Estimates for ideal, clean interfaces

formula & theory & remark & work of separation [J m-2] \\
\hline
Zr(0001) [P63/mmc] on SrMg2N2(10-11) [P-3m1] & ML-estimated r2SCAN+rVV10 & this method failed a lab check: work of separation & 1.41 \\